According to ML-r2SCAN+U, Fe38O39 (space group P-1) has a highest longitudinal phonon frequency at gamma of 570 cm-1.
According to ML-r²SCAN, LaB3O6 (space group C2/c) has a highest longitudinal phonon frequency at gamma of 1546 cm-1.
According to ML-r²SCAN, LiHgP8N14 (space group Fdd2, orthorhombic) has a highest longitudinal phonon frequency at gamma of 1345 cm-1.
At the ML-r²SCAN level, La5Zr4MnO16 (space group C2/c, monoclinic) shows a highest longitudinal phonon frequency at gamma of 684 cm-1.